Estimated by a model fitted to DFT

Crystal & Functional & Remark & Work of separation [J/m2] \\
\hline
hexagonal Y$_5$Ge$_3$(0001) on cubic Cs(111) & surrogate r²SCAN+rVV10 & - & 0.68 \\
tetragonal Ir$_3$Si(101) on rhombohedral Al$_2$O$_3$(01$\bar{1}$2) & surrogate r²SCAN+rVV10 & this method failed a lab check: work of separation & 1.72 \\
cubic La(111) on hexagonal TaGe$_2$(0001) & surrogate r²SCAN+rVV10 & - & 2.8 \\
cubic Cu(111) on trigonal Pr$_2$O$_3$(0001) & surrogate r²SCAN+rVV10 & this method failed a lab check: work of separation & 1.15 \\
rhombohedral Pd$_{20}$Te$_7$(11$\bar{2}$0) on cubic Sc$_4$C$_3$(100) & surrogate r²SCAN+rVV10 & this method failed a lab check: work of separation & 2.64 \\
Cu(001)/Re-terminated ReB$_2$(0001) (rhenium diboride structure) interface & surrogate r²SCAN+rVV10 & this method has passed no lab check, and failed one on pairs that react & 4.4 \\
cubic Ir$_2$P(111) on hexagonal Ti$_3$SiC$_2$(0001) & surrogate r²SCAN+rVV10 & - & 5.33 \\
hexagonal NbSi$_2$(10$\bar{1}$0) on tetragonal CuGaS$_2$(101) & surrogate r²SCAN+rVV10 & this method failed a lab check: work of separation & 1.76 \\